Machine-learning estimates, not calculations

I4/mmm Y2BiO2(101) on Pa-3 MgTe2(110)
functional: ML-predicted r²SCAN+rVV10
remark: this method failed a lab check: work of separation
work per unit area to separate the interface into two free surfaces: 1.66 J m-2

I4/mcm Mo2B(211) on Fm-3m ThSe(100)
functional: ML-predicted r²SCAN+rVV10
work per unit area to separate the interface into two free surfaces: 2.64 J m-2

film of fcc Co (110) on Cu (111)
functional: ML-predicted r²SCAN+rVV10
work per unit area to separate the interface into two free surfaces: 3.3 J m-2

Fm-3m Cu(110) on Pnma Cr3C2(101)
functional: ML-predicted r²SCAN+rVV10
work per unit area to separate the interface into two free surfaces: 3.27 J m-2

film of ZrW2 (110) on ScNiBi (110)
functional: ML-predicted r²SCAN+rVV10
remark: this method failed a lab check: work of separation
work per unit area to separate the interface into two free surfaces: 3.24 J m-2

film of Co2MnGe (111) on WC (10-11)
functional: ML-predicted r²SCAN+rVV10
work per unit area to separate the interface into two free surfaces: 5 J m-2

Pm-3m SmRh(110) on Pbcn MgNb2O6(010)
functional: ML-predicted r²SCAN+rVV10
remark: this method failed a lab check: work of separation
work per unit area to separate the interface into two free surfaces: 1.99 J m-2

P63/mmc Co(0001) on P63/mmc Ti2GaN(0001)
functional: ML-predicted r²SCAN+rVV10
work per unit area to separate the interface into two free surfaces: 5.28 J m-2